Estimated by a model fitted to DFT

Crystal, Method, Remark, W_sep [J m-2]
film of P4/nmm TaMoN(001) on Pnnm Pd2B(110), ML-predicted r2SCAN+rVV10, -, 1.89
Pm-3m LaMg(100) on Fm-3m NaBr(100), ML-predicted r2SCAN+rVV10, this method failed a lab check: work of separation, 0.32
film of R-3m KYS2(0001) on Fm-3m TbN(100), ML-predicted r2SCAN+rVV10, -, 0.24
film of R-3m B6P(01-12) on P3_121 BaZnO2(0001), ML-predicted r2SCAN+rVV10, -, 1.67
film of I4/mmm NbGa3(101) on P-6m2 NbN(10-10), ML-predicted r2SCAN+rVV10, -, 2.02
film of Fm-3m Pt(111) on Pbam Y4C5(100), ML-predicted r2SCAN+rVV10, -, 2.95
film of P4_2/m PdS(110) on P2_1/m HfSe3(001), ML-predicted r2SCAN+rVV10, -, 0.26
film of P2_13 RuSi(100) on F-43m AgI(100), ML-predicted r2SCAN+rVV10, -, 1.29
film of P-3m1 Ti2O(01-11) on P4_2/mnm FeF2(101), ML-predicted r2SCAN+rVV10, this method failed a lab check: work of separation, 2.24
film of F-43m GaP(110) on C222_1 Y3TaO7(100), ML-predicted r2SCAN+rVV10, -, 0.91
film of Fm-3m TiN(100) on Fm-3m Pt(110), ML-predicted r2SCAN+rVV10, -, 2.87
film of Cmcm YGe3(010) on P-3m1 Co2AlSi2(0001), ML-predicted r2SCAN+rVV10, -, 2.49
film of P4/nmm BiOI(001) on P4mm PbTiO3(100), ML-predicted r2SCAN+rVV10, -, 0.47
film of R-3c Ni3C(11-23) on Cmcm Zr3AlN(001), ML-predicted r2SCAN+rVV10, -, 4.01
film of P-3m1 Hf2N2S(0001) on Pnnm PtO2(100), ML-predicted r2SCAN+rVV10, -, 2.77
Cmcm ScGe(001) on Im-3m V(111), ML-predicted r2SCAN+rVV10, -, 3.5